All results below come from a machine-learned surrogate that estimates what the named method would give; none is a calculation or measurement. Some random noise has been added.

Q: What is the estimated HSE06 complex binding energy (neutral pair from neutral constituents, energy released on pairing) for Cl on O's site next to interstitial Sc in rutile TiO2 (P42/mnm)? A: -0.61 eV.
For O_{N}–Ag_{i} in alpha-gallium(III) nitride, the binding energy Eb (neutral pair from neutral constituents, energy cost of separating the pair) expected from estimated HSE06 is 1.38 eV.
System: a vacancy of O next to interstitial Au in α-quartz SiO2 (P3221); functional: estimated HSE06; association energy (neutral pair from neutral constituents, positive if bound): 4.86 eV.
For the Re_Ga–Cuᵢ pair in cubic gallium(III) arsenide, we find the estimated HSE06 association energy for neutral pair from neutral constituents (> 0 is attractive) to be about 0.54 eV.
The estimated HSE06 functional places the binding energy (separated minus paired, all defects neutral) for the nearest-neighbour configuration of the S adatom and a single Nb adatom in ML WSe2 at about 2.9 eV.
Turning to the Ba–N complex (Ba_Mg–N_O) in magnesium monoxide, the estimated HSE06 binding energy (neutral pair from neutral constituents, > 0 is attractive) amounts to 0.2 eV.
Estimated HSE06 binding energy of the complex (neutral pair from neutral constituents, energy cost of separating the pair) for a N–Sr defect pair (N_{i}–Sr_{C}) in cubic diamond (C): 2.82 eV.
For reference, the estimated HSE06 association energy for neutral pair from neutral constituents (positive means attraction) for Sb_C-Mg_Si in zinc-blende carborundum is 2.5 eV.
With the estimated HSE06 functional, the complex binding energy (neutral defects, positive if bound) for the Pt-vacancy pair (Pt$_\text{Zr}$–v$_\text{O}$) in monoclinic ordered Hf$_{0.5}$Zr$_{0.5}$O$_2$ (Pc, no. 7, alloy with ordered site occupancy) works out to 4.55 eV.
